{"compound": "Al0.6875In0.3125P/Ga0.625In0.375P heterojunction on AlP(001)", "method": "ML-HSE06 + SOC", "remark": "this method failed a lab check", "valence band step from In0.375Ga0.625P to In0.3125Al0.6875P [eV]": -0.40}
{"compound": "Ge0.0625Si0.9375/Si heterojunction on Si0.5Ge0.5(001)", "method": "ML-HSE06 + SOC", "remark": "this method failed a lab check", "valence band step from Si to Si0.9375Ge0.0625 [eV]": 0.03}
{"compound": "In0.375Ga0.625As0.75P0.25/Ga0.8125In0.1875P heterojunction on InP(110)", "method": "ML-HSE06 + SOC", "remark": "this method failed a lab check", "valence band step from In0.1875Ga0.8125P to In0.375Ga0.625As0.75P0.25 [eV]": 0.14}
{"compound": "Al0.4375In0.5625As/In0.625Al0.375As0.8125P0.1875 heterojunction on GaP0.0625Sb0.9375(001)", "method": "ML-HSE06 + SOC", "remark": "this method failed a lab check", "valence band step from In0.625Al0.375As0.8125P0.1875 to In0.5625Al0.4375As [eV]": 0.01}
{"compound": "In0.625Al0.1875Ga0.1875P/Ga0.875In0.125As heterojunction on InAs0.3125P0.6875(001)", "method": "ML-HSE06 + SOC", "remark": "this method failed a lab check", "valence band step from In0.125Ga0.875As to In0.625Al0.1875Ga0.1875P [eV]": -0.52}
{"compound": "AlAs0.25P0.75/AlAs0.75P0.25 on Al0.5Ga0.5As(001)", "method": "ML-HSE06 + SOC", "remark": "this method failed a lab check", "valence band step from AlAs0.75P0.25 to AlAs0.25P0.75 [eV]": -0.15}
{"compound": "In0.5Al0.125Ga0.375P/MgSe0.4375S0.5625 heterojunction on Si0.5Ge0.5(001)", "method": "ML-HSE06 + SOC", "remark": "this method failed a lab check", "valence band step from MgS0.5625Se0.4375 to In0.5Al0.125Ga0.375P [eV]": 1.54}
{"compound": "In0.0625Ga0.9375As0.875P0.125/Ga0.75In0.25As heterojunction on ZnSe(110)", "method": "ML-HSE06 + SOC", "remark": "this method failed a lab check", "valence band step from In0.25Ga0.75As to In0.0625Ga0.9375As0.875P0.125 [eV]": -0.18}
{"compound": "In0.3125Al0.6875As0.9375Sb0.0625/Al0.4375Ga0.5625As0.4375Sb0.5625 heterojunction on InP(001)", "method": "ML-HSE06 + SOC", "remark": "this method failed a lab check", "valence band step from Al0.4375Ga0.5625As0.4375Sb0.5625 to In0.3125Al0.6875As0.9375Sb0.0625 [eV]": -0.51}
{"compound": "Ge0.375Si0.625/Ge0.125Si0.875 heterojunction on Ge(110)", "method": "ML-HSE06 + SOC", "remark": "this method failed a lab check", "valence band step from Si0.875Ge0.125 to Si0.625Ge0.375 [eV]": 0.13}
{"compound": "Cd0.4375Zn0.5625Se/Zn0.25Mg0.75Se0.75Te0.25 heterojunction on Zn0.5Mg0.5Se(001)", "method": "ML-HSE06 + SOC", "remark": "this method failed a lab check", "valence band step from Zn0.25Mg0.75Se0.75Te0.25 to Zn0.5625Cd0.4375Se [eV]": 0.02}
{"compound": "Ge0.03125Si0.96875/Ge0.0625Si0.9375 heterojunction on Si0.75Ge0.25(001)", "method": "ML-HSE06 + SOC", "remark": "this method failed a lab check", "valence band step from Si0.9375Ge0.0625 to Si0.96875Ge0.03125 [eV]": -0.02}